{"formula": "amorphous As33Sb15Te22S30", "xc": "ML-HSE06", "remark": "a learned potential made the glass", "estimated gap without tail states [eV]": 1.77}
{"formula": "Si0.57Mg0.26Ta0.17O1.26N0.38 glass", "xc": "ML-r²SCAN", "remark": "a learned potential made the glass", "estimated gap with tail states [eV]": 2.98}
{"formula": "amorphous Al57Si43 oxynitride with 40% N", "xc": "ML-r²SCAN", "remark": "a learned potential made the glass", "estimated gap with tail states [eV]": 3.31}
{"formula": "Si0.55Mg0.45O1.11N0.29 glass", "xc": "ML-HSE06", "remark": "a learned potential made the glass", "estimated gap with tail states [eV]": 4.38}
{"formula": "amorphous Si27Ge26Sb6S41", "xc": "ML-r²SCAN+D3", "remark": "a learned potential made the glass", "estimated gap without tail states [eV]": 1.62}
{"formula": "Al2O3–Sc2O3–SiO2–SrO glass (49.2 mol% Al2O3, 14.8 mol% Sc2O3, 24.6 mol% SiO2, 11.5 mol% SrO)", "xc": "ML-r²SCAN", "remark": "a learned potential made the glass", "estimated gap with tail states [eV]": 4.30}
{"formula": "Se57Sb32Si11 glass", "xc": "ML-HSE06", "remark": "a learned potential made the glass", "estimated gap without tail states [eV]": 2.05}
{"formula": "amorphous Ga67Ta24Y9 oxynitride with 11% N", "xc": "ML-r²SCAN", "remark": "a learned potential made the glass", "estimated gap with tail states [eV]": 3.24}
{"formula": "SiO2–Al2O3–MgO–La2O3 glass (39.5 mol% SiO2, 19.1 mol% Al2O3, 33.1 mol% MgO, 8.3 mol% La2O3)", "xc": "ML-HSE06", "remark": "a learned potential made the glass", "estimated gap with tail states [eV]": 5.44}
{"formula": "amorphous S80Mg20 oxide", "xc": "ML-HSE06", "remark": "a learned potential made the glass", "estimated gap with tail states [eV]": 5.50}
{"formula": "Se54As34Si12 glass", "xc": "ML-HSE06", "remark": "a learned potential made the glass", "estimated gap without tail states [eV]": 2.38}
{"formula": "amorphous Y61As21Mg18 oxide", "xc": "ML-r²SCAN", "remark": "a learned potential made the glass", "estimated gap with tail states [eV]": 3.80}